Ga6MgZn6 [Immm], (001) facet | ML-r2SCAN | work function Φ: 4.24 eV
AuPb [Cmcm], interchange of one Au atom and one Pb atom, charge: 0 | ML-r2SCAN | ΔE for site exchange of a nearby atom pair: 0.98 eV
Nb4SnTi [Cmmm] | ML-r2SCAN | heat of formation: -0.13 eV/atom
Sn(100) on Pd-ended PdCoO2(0001) (delafossite structure) | ML-r2SCAN+rVV10 (remark: this method failed a lab check) | reversible work per unit area to separate the interface into two free surfaces: 3.64 J m-2